| crystal | symmetry | method | remark | result |
|---|---|---|---|---|
| Ta2In2Ga5PdW | Fm-3m, #225 | ML-r²SCAN, from the Fermi surface | - | mean plasma frequency 3.4 eV |
| NbCrN on 3C-SiC(110) | - | ML-r²SCAN with HSE06 band edges | this method failed a lab check | electron barrier 0.4 eV |
| Nd2Se3 | P-1, #2 | ML-r²SCAN+rVV10 | - | shear modulus 25 GPa |
| Y6NiTe2Pd (11-21) | P-62m, #189 | ML-RPBE | - | adsorption energy of CO by RPBE -2.2 eV |